Approximate values from a learned model for materials that may not exist (not calculations):

CdF2 (110) (Fm-3m) grown on As2Te3 (001) (C2/m) | ML-r²SCAN+rVV10 with HSE06 band edges | Ev(film) - Ev(substrate) -3.9 eV
ScNbO4 (110) (P2/c) grown on Cs2PbCl6 (110) (Fm-3m) | ML-r²SCAN+rVV10 with HSE06 band edges | Ev(film) - Ev(substrate) 0.5 eV
Rb2PtC2 (11-20) (P-3m1) grown on MgO (100) (Fm-3m) | ML-r²SCAN+rVV10 with HSE06 band edges | Ev(film) - Ev(substrate) 2.8 eV
F-43m BP(100) on P-3m1 Cs2PtC2(10-10) | ML-r²SCAN+rVV10 with HSE06 band edges | Ev(film) - Ev(substrate) -0.9 eV
P-3m1 Ba5Nb4O15(0001) on P63/mmc MoSe2(0001), fit 2 | ML-r²SCAN+rVV10 with HSE06 band edges | Ev(film) - Ev(substrate) -0.9 eV
6H SiC (0001)B grown on AgAlTe2 (101) (I-42d) | ML-r²SCAN+rVV10 with HSE06 band edges | Ev(film) - Ev(substrate) -0.8 eV
BiSe2 (100) (C2/m) grown on MoSe2 (0001) (P63/mmc) | ML-r²SCAN+rVV10 with HSE06 band edges | Ev(film) - Ev(substrate) -0.1 eV
GaSe (0001) (P-6m2) grown on Bi2TeO6 (010) (Cmce) | ML-r²SCAN+rVV10 with HSE06 band edges | Ev(film) - Ev(substrate) 2.0 eV